Task: estimate the ML-r2SCAN+rVV10 result for UGeS (P4/nmm).
Answer: modulus of elasticity in shear 63 GPa

Q: What does ML-r2SCAN give for Ti3PdAl3Ge2 (Pmma)?
A: The modulus of elasticity in shear is 68 GPa.

Task: estimate the ML-r2SCAN+rVV10 result for AcCdPSe (Pmmn).
Answer: modulus of elasticity in shear 28.7 GPa

Task: estimate the ML-r2SCAN result for Ti3MoN5 (Pmma).
Answer: modulus of elasticity in shear 172 GPa

Q: What does ML-r2SCAN give for CeV2N4 (P3m1)?
A: The modulus of elasticity in shear is 105 GPa.

Task: estimate the ML-r2SCAN+U result for Ni3Sb7O19 (C2/m).
Answer: modulus of elasticity in shear 82 GPa

Q: What does ML-r2SCAN give for CsP3O8 (P-1)?
A: The modulus of elasticity in shear is 13.3 GPa.

Task: estimate the ML-r2SCAN result for Tl3Y3N2 (I4/mmm).
Answer: modulus of elasticity in shear 35.2 GPa

Task: estimate the ML-r2SCAN result for PtMnB (Pnma).
Answer: modulus of elasticity in shear 70 GPa

Task: estimate the ML-r2SCAN+rVV10 result for In13CdZn3Ti9 (P4/mmm).
Answer: modulus of elasticity in shear 59 GPa

Task: estimate the ML-r2SCAN result for Er2CuAl4O10 (P21/c).
Answer: modulus of elasticity in shear 95 GPa

Q: What does ML-r2SCAN give for Sc3Pd3Ge2Si (P-62m)?
A: The modulus of elasticity in shear is 65 GPa.

Q: What does ML-r2SCAN give for Sn9Sr2Ba4O24 (P2_1/c)?
A: The modulus of elasticity in shear is 55 GPa.

Task: estimate the ML-r2SCAN+U result for Sr2P2O5 (Pnma).
Answer: modulus of elasticity in shear 29.8 GPa

Q: What does ML-r2SCAN+rVV10 give for C6H4BO2Br (C2/c)?
A: The modulus of elasticity in shear is 5.6 GPa.

Q: What does ML-r2SCAN give for Sn6Ag4NiTi6Lu2 (P4/mbm)?
A: The modulus of elasticity in shear is 51 GPa.

Task: estimate the ML-r2SCAN result for Co12Na3Sb8As4 (P-3c1).
Answer: modulus of elasticity in shear 35.9 GPa

Task: estimate the ML-r2SCAN result for Y8CoNi3 (P4/mmm).
Answer: modulus of elasticity in shear 28.1 GPa

Q: What does ML-r2SCAN+rVV10 give for GaBiO3 (R3c)?
A: The modulus of elasticity in shear is 47.9 GPa.

Task: estimate the ML-r2SCAN+rVV10 result for CuSiO3 (C2/m).
Answer: modulus of elasticity in shear 35.2 GPa

Q: What does ML-r2SCAN+rVV10 give for Cs2Ag2SnO4 (P21)?
A: The modulus of elasticity in shear is 11.1 GPa.

Q: What does ML-r2SCAN give for CaV3Si3Ni9Sn2 (C2/m)?
A: The modulus of elasticity in shear is 72 GPa.

Task: estimate the ML-r2SCAN+U result for Cr12Al3Mn4Li3O24 (C222).
Answer: modulus of elasticity in shear 77 GPa

Task: estimate the ML-r2SCAN+rVV10 result for Zn2SeTe (C2).
Answer: modulus of elasticity in shear 27.2 GPa